Machine-learning estimates, not calculations

## Cmcm SrSn(010) on P63/mmc AuSn(0001)
ML-r2SCAN+rVV10 results
work of separation: 1.88 J m⁻²

## tetragonal Ni3P(101)/monoclinic Cu6Sn5(110) stack
ML-r2SCAN+rVV10 results
work of separation: 2.55 J m⁻²

## orthorhombic PdP2O6(010)/cubic SrCl2(110) stack
ML-r2SCAN+rVV10 results
work of separation: 0.26 J m⁻²

## rutile-type IrO2(101)/tetragonal Zr3Si(100) stack
ML-r2SCAN+rVV10 results
work of separation: 5.67 J m⁻²

## Cmcm Nb2B3(010) on P-6m2 LiPd(0001)
ML-r2SCAN+rVV10 results
work of separation: 3.91 J m⁻²

## Pa-3 PdAs2(110) on I4/m Ti5Se4(100)
ML-r2SCAN+rVV10 results
work of separation: 1.09 J m⁻²

## cubic ScAs(100)/tetragonal Pd4Se(001) stack
ML-r2SCAN+rVV10 results
work of separation: 2.47 J m⁻²

## Pnnm NiSb2(010) on C2/c Ba2ZnO3(001)
ML-r2SCAN+rVV10 results
remark: this method failed a lab check: work of separation
work of separation: 0.99 J m⁻²

## orthorhombic NbB(010)/face-centered cubic Au(111) stack
ML-r2SCAN+rVV10 results
work of separation: 3.6 J m⁻²

## body-centered cubic Nb(111)/cubic ThO2(111) stack
ML-r2SCAN+rVV10 results
remark: this method failed a lab check: work of separation
work of separation: 1.73 J m⁻²

## hexagonal Mg(10-10)/m-LaVO4(010) stack
ML-r2SCAN+rVV10 results
remark: this method failed a lab check: work of separation
work of separation: 0.75 J m⁻²

## marcasite-type NiSb2(010)/orthorhombic CdP2(100) stack
ML-r2SCAN+rVV10 results
remark: this method failed a lab check: work of separation
work of separation: 0.89 J m⁻²

## cubic YH2(111)/tetragonal Sn(110) stack
ML-r2SCAN+rVV10 results
work of separation: 1.37 J m⁻²

## cubic TiRu(110)/D0a Cu3Al(100) stack
ML-r2SCAN+rVV10 results
work of separation: 4.04 J m⁻²

## L12 NbRh3(111)/trigonal ZrSe2(0001) stack
ML-r2SCAN+rVV10 results
remark: this method failed a lab check: work of separation
work of separation: 1.69 J m⁻²

## I4/mmm Ca4Bi2O(001) on P42/mnm TiO2(100)
ML-r2SCAN+rVV10 results
work of separation: 0.97 J m⁻²